Crystal; Space group; Case; Theory; Remark; Result
tetragonal Cu7LaNb14Ni2Sn7; P4/mmm; -; ML-DFT (r2SCAN); -; G 45.5 GPa
tetragonal AgMg5Sn2; P4/mmm; -; ML-DFT (r2SCAN); -; formation energy per atom -0.10 eV per atom
In-Ge-O glass (cation ratio In:Ge = 64:36); -; -; ML-r2SCAN+rVV10; a learned potential made the glass; formation energy E_f -1.77 eV per atom
rhombohedral Ni2PtSi4; R-3m; -; ML-DFT (r2SCAN); -; ωp 6.20 eV
largely disordered CaOs on amorphous ZrO2; -; -; ML-DFT (r2SCAN); "a learned potential made the glass; this method failed a lab check"; effective work function (EWF) 3.51 eV
hexagonal Zr; P63/mmc; Cu at infinite dilution; ML-DFT (r2SCAN); -; impurity solution energy relative to its pure element 0.58 eV
film of tetragonal AlInAs2(100) [zincblende (110)] on anti-bixbyite Mg3P2(110); -; -; ML-r2SCAN+rVV10 with HSE06 band edges; -; valence-band offset (AlInAs2 minus Mg3P2) 1.00 eV
NbGa3 on ZnO(10-10); -; -; ML-DFT (r2SCAN); -; interfacial energy σ 0.94 J/m2
tetragonal NiO6PtTe; P42nm; Ni_Pt defect; ML-DD-RSH-CAM; further charges may be stable; (0/-) charge transition level above the VBM 1.03 eV
LaZn5 deposited on ZnO(0001); -; -; ML-DFT (r2SCAN); -; interfacial energy σ -1.10 J/m2
(Hf0.44Zr0.36Si0.2)O2 glass; -; -; ML-r2SCAN+rVV10; a learned potential made the glass; ρ 6.58 g/cm³
tetragonal Cu2Ge2Sc (103); I4/mmm; -; ML-RPBE; -; RPBE adsorption energy of H 0.15 eV
tetragonal CCr5Ge3Ti3; I4mm; -; ML-DFT (PBEsol); -; estimated energy gap 0.00 eV
PdBi5; I4/mmm; -; ML-r2SCAN+rVV10; -; B0 59 GPa
monoclinic Au3Ca6N; P21/c; -; ML-DFT (r2SCAN); -; formation energy per atom -0.77 eV per atom
hexagonal Co3RuTa2; P63/mmc; -; ML-DFT (r2SCAN); -; formation energy per atom -0.12 eV per atom